rhombohedral Ta4ZnCdC2 (space group R-3m) by ML-DFT-r2SCAN -> absorption of a small sphere in water (700 to 1350 nm) 4.32 μm²/μm³
tetragonal HfLa2MgCo (space group P4/mmm) by ML-DFT-r2SCAN -> absorption of a small sphere in water (700 to 1350 nm) 5.66 μm²/μm³
cubic NaAu3Ge (space group Pa-3) by ML-DFT-r2SCAN -> absorption of a small sphere in water (700 to 1350 nm) 3.90 μm²/μm³
rhombohedral Si2Ir3In2 (space group R-3m) by ML-DFT-r2SCAN -> absorption of a small sphere in water (700 to 1350 nm) 6.32 μm²/μm³
cubic CrIrZnAl (space group F-43m) by ML-DFT-r2SCAN -> absorption of a small sphere in water (700 to 1350 nm) 6.31 μm²/μm³
Cu4Au3Zr (space group P4/mmm) by ML-DFT-r2SCAN -> absorption of a small sphere in water (700 to 1350 nm) 4.70 μm²/μm³
monoclinic Ge4IrPS2 (space group P2/m) by ML-r²SCAN+rVV10 -> absorption of a small sphere in water (700 to 1350 nm) 3.18 μm²/μm³
orthorhombic Hf3CAs (space group Cmcm) by ML-DFT-r2SCAN -> absorption of a small sphere in water (700 to 1350 nm) 5.36 μm²/μm³